All results below come from a machine-learned surrogate that estimates what the named method would give; none is a calculation or measurement. Some random noise has been added.

If you need the binding energy Eb (energy released on pairing) for neutral pair from neutral constituents for Br on Ge's site next to Te on Ge's site in diamond-cubic Ge (Fd-3m), ML-predicted hybrid DFT (HSE06) gives about 1.9 eV.
For the cumulative binding energy for a single Bi3CV defect in diamond-cubic Ge (remark: all defects neutral), the ML-predicted hybrid DFT (HSE06) value is about 4.7 eV.
We report the ML-predicted hybrid DFT (HSE06) attachment energy (one extra neutral interstitial joining a neutral cluster, positive if bound) for Au at an interstitial site bound to a cluster of three Be substituted next to a vacancy in Si-I as 4.5 eV.
[ML-predicted hybrid DFT (HSE06)] The complex binding energy for neutral defects (positive if bound) for Be on Si's site next to Sn on Si's site in zinc-blende SiGe (F-43m, an ordered alloy) is 0.5 eV.
